Crystal & Space group & System & Method & Remark & Result \\
\hline
Fe2ZrMgN & P4/mmm & - & ML-r²SCAN & - & plasma frequency 2.96 eV \\
Na$_2$Be$_4$SiAs$_2$ & I4/mmm & - & ML-r²SCAN & - & E$_f$ -0.29 eV per atom \\
WS$_2$ & R3m & nitrogen substituting for sulfur & ML-r²SCAN+rVV10 with HSE06 band edges & further charges may be stable & charge-state transition level (0/-) referenced to the VBM 0.09 eV \\
Cr$_5$Co$_7$Bi$_7$W$_7$O$_{54}$ & P4$_2$nm & - & ML-HSE & - & high-frequency dielectric constant ε$_∞$ 5.99 \\
ZnAlSbTe & Pmn2$_1$ & - & ML-r²SCAN+rVV10 & - & effective mass (holes) 0.41 mₑ \\
SrBr$_2$·6H$_2$O & P321 & (0001)-oriented surface & ML-r²SCAN & - & r²SCAN adsorption energy of OOH 4.47 eV \\
TlLaP$_2$Se$_6$ & P2$_1$/c & - & ML-r²SCAN & - & high-frequency dielectric constant ε$_∞$ 7.08 \\
LiCuTe & F-43m & Li on Te's site & ML-r²SCAN with HSE06 band edges & further charges may be stable & charge-state transition level (+/0) referenced to the VBM 0.68 eV \\
amorphous Si2Gd2O7 on monolayer WSe2 & - & - & ML-r²SCAN with hybrid band edges & a learned potential made the glass; this method failed a lab check & CBO (Si$_2$Gd$_2$O$_7$ relative to WSe$_2$) 2.32 eV \\
CuZn$_2$O$_3$ & C2/c & (20$\bar{1}$)-oriented surface & ML-r²SCAN & - & ionization potential 5.04 eV \\
Ni$_2$Co$_2$Li & R$\bar{3}$m & (01$\bar{1}$5)-oriented surface & ML-RPBE & - & *COOH adsorption energy ΔE from RPBE -0.98 eV \\
Ni$_7$Pt$_4$Ge & Cm & (111)-oriented surface & ML-r²SCAN & - & work function Φ 4.74 eV \\
CsRb2BP2 & C2/c & S on P's site & ML-DD-RSH-CAM & further charges may be stable & charge-state transition level (0/-) referenced to the VBM 3.03 eV \\
single-layer SnO/HfN(100) & - & - & ML-r²SCAN+rVV10 & - & work of adhesion W$_{adh}$ for rigid separation 1.18 J/m2 \\
Si$_{10}$H$_{10}$ClNO$_3$ & P2$_1$ & - & ML-r²SCAN+rVV10 & - & predicted E$_g$ 3.04 eV \\
HfSiO$_4$ with a Sr$_3$Al overlayer & - & - & ML-r²SCAN & a learned potential made the glass; this method failed a lab check & EWF 3.63 eV \\